Estimates, from a fitted model

For each compound: ML-estimated static relative permittivity; ML-estimated band gap [eV]
Tb2MnCuO6, 18, 1.36
Sr3TiPtO6, 16, 2.20
Rb3La3H8O10, 13, 5.39
KAlGe2O6, 7.5, 5.45
TbSc0.2In0.8O3, 15, 4.08
MgZrTa2S8, 36, 1.27
TiVO6, 16, 2.11
ErTiNbO6, 26, 3.64
Sr8La2SiSb6O28, 15, 4.49
La0.7Dy1.3O3, 19, 5.08
Ca6HoNbGe2O14, 17, 4.56
Na0.1104H0.0096CoO2, 14, 0.97
Sr4EuB3O10, 11, 3.41
Eu0.02In0.98Se, 10, 1.33
Mn7GeO12, 15, 1.68
F7LuZr, 7.1, 8.35
ErCu4B3O10, 9, 2.56
Ba3Gd4Zn3P6O27, 11, 6.04
Ba4TbAl3O10, 14, 5.59
BaLi2Ta2O7, 41, 3.82
Bi0.17Y0.83VO4, 15, 3.18
Cd3(BS3)2, 10, 2.79
Ca4BiB3O10 (Cm), 15, 3.96
CaSeO3 (P21/m), 9, 4.92